{"formula": "Hf₃VCr₂", "sg": "P4/mmm", "xc": "ML-DFT (r2SCAN)", "resistivity–mean free path product along the best axis [×10⁻¹⁶ Ω m²]": 15.6}
{"formula": "AgAlSn₂S₄", "sg": "P2₁", "xc": "ML-HSE06+D3", "predicted Eg^dir [eV]": 2.24}
{"formula": "TiGa₆Sn₂O₁₅", "sg": "Pnma", "xc": "ML-r2SCAN, of the electrons alone, at long wavelengths", "n": 1.98}
{"formula": "LaY₃B₆S₂F₂₆", "sg": "Ibam", "xc": "ML-DFT (r2SCAN)", "wavenumber ν̃ of the most intense IR line [1/cm]": 1092}
{"formula": "LaAlGa", "sg": "P-62m", "xc": "ML-DFT (r2SCAN)", "localised surface plasmon Q factor (−ε1/ε2) for 633 nm light": 0.08}
{"formula": "SrScGaO₄", "sg": "P2₁2₁2₁", "xc": "ML-DFT (r2SCAN)", "highest polar longitudinal optical phonon frequency [1/cm]": 758}
{"formula": "BaSbN", "sg": "P-6m2", "xc": "ML-r2SCAN+rVV10", "elastic modulus (E) [GPa]": 37.1}
{"formula": "Cs₁₀K₂Co₅Ag₃F₃₀", "sg": "Cmcm", "xc": "ML-DFT (r2SCAN)", "vibrational Helmholtz energy A_vib at 50 K [meV atom⁻¹]": 34.9}